ML estimates for known or invented materials.

crystal; symmetry; case; theory; remark; result
monoclinic Y2Na2B2TeO10; P2_1/c; (010) facet; ML-r²SCAN+rVV10; -; ionisation energy 5.75 eV
Mg5Ni2O8; Immm; -; ML-r²SCAN+U; -; enthalpy of formation -2.33 eV per atom
interface between Ir (001) and ζ-Fe2N-structured V2C (110); -; -; ML-r²SCAN+rVV10; this method failed a lab check; ideal work of separation 5.53 J/m²
tetragonal FeMnSi6; P4/mmm; -; ML-DFT-r2SCAN; -; plasma frequency 2.15 eV
orthorhombic Ge3P4; Imma; (001) facet; ML-DFT-r2SCAN; -; γ_surf 0.44 J/m²
tetragonal AgRhLa2C; P4/mmm; -; ML-DFT-r2SCAN; -; plasma frequency 3.89 eV
a-Ge23Sb15Te62 (at.%); -; -; ML-r²SCAN+D3; a learned potential made the glass; formation energy 0.03 eV per atom
a-TiO2–P2O5 (77.3 mol% TiO2, 22.7 mol% P2O5); -; -; ML-r²SCAN+rVV10; a learned potential made the glass; formation energy -2.96 eV per atom
monoclinic ZnBe3Nd4O10; P2/c; -; ML-DFT-r2SCAN; -; static εr 22.8
hexagonal La3Gd3SiSnBr6O10; P6_3/mmc; -; ML-r²SCAN+rVV10; -; conduction-band effective mass 2.42 m0
interface between La (111) and lithium niobate-structured LiTaO3 (11−20); -; -; ML-r²SCAN+rVV10; this method failed a lab check; ideal work of separation 1.95 J/m²
triclinic Sc2Si2Se7; P1; -; ML-PBE0; -; static εr 10.6
BeZnH4; Pmma; -; ML-DFT-r2SCAN; -; shear modulus of elasticity 17.8 GPa
monoclinic bismuth tetroxide; P2_1/c; S-on-O substitution; ML-r²SCAN with HSE06 band edges; further charges may be stable; ε(+/0) − Ev 0.92 eV
Sc5Si3/GaN (10-10) Schottky junction; -; -; ML-DFT-r2SCAN; -; interface energy E_int -0.20 J/m²
interface between Sb (0001) and ZrO2 (210) (polar orthorhombic hafnia type); -; -; ML-r²SCAN+rVV10 with HSE06 band edges; -; n-SBH 2.46 eV
monoclinic SiHg2Se4; C2/m; (20-1) facet; ML-DFT-r2SCAN; -; ΔE_ads(COOH) at the r²SCAN level 0.36 eV
Al0.0625Ga0.9375As0.9375Sb0.0625/In0.0625Al0.9375P heterojunction on a (001) In0.5Al0.5P substrate; -; -; ML-HSE06+SOC; this method failed a lab check; conduction band offset Ec(In0.0625Al0.9375P) − Ec(Al0.0625Ga0.9375As0.9375Sb0.0625) -0.23 eV
Pr2Y4Al2ZnIr3; Cmm2; neutral Zn vacancy, Zn-rich; ML-DFT-r2SCAN; -; formation energy E_f 1.27 eV
hexagonal SnMgGe3O9; P-6c2; interstitial Mg diffusion, ion charge: 2, path: the easiest; ML-HSE06 on a learned potential's paths; -; migration energy ΔEm 1.72 eV
tetragonal Cu2Zr5Y6Si5; P4/mmm; -; ML-DFT-r2SCAN; -; bulk modulus 90 GPa
CrMo5As2P6; Cmmm; (010) surface; ML-RPBE; -; chlorine adsorption energy calculated with the RPBE functional -0.52 eV
rhombohedral AuPd4V2; R3m; -; ML-DFT-r2SCAN; -; plasma frequency 2.90 eV
monolayer MoS2/Nb (100) interface; -; -; ML-r²SCAN+rVV10 with HSE06 band edges; this method failed a lab check; n-SBH 0.85 eV
Al5GaNi3Au3; P4/mmm; -; ML-DFT-r2SCAN; -; bulk modulus 145 GPa
amorphous Ta39Bi27In18Y16 oxide; -; -; ML-r²SCAN with HSE06's shift; "a learned potential made the glass; this method failed a lab check"; estimated band gap energy by the Tauc method 4.05 eV
triclinic C30H26Cu3Y4O10; P-1; -; ML-r²SCAN+rVV10; -; shear modulus of elasticity 10.6 GPa
Li2CuO2F; C2/m; -; ML-DFT-r2SCAN; -; bulk modulus 78 GPa
monolayer ZrNCl/Rh (111) interface; -; -; ML-r²SCAN+rVV10 with HSE06 band edges; this method failed a lab check; n-SBH 0.25 eV
tetragonal PtCoNb2; P4/mmm; (101) facet; ML-DFT-r2SCAN; -; workfunction 4.21 eV
Zr26TiO54; Fm-3m; -; ML-DFT-r2SCAN; -; enthalpy of formation -3.68 eV per atom
monolayer Sb2Te3/Ag (100) interface; -; -; ML-r²SCAN+rVV10; -; energy per unit area to separate the interface into unrelaxed slabs 0.85 J/m²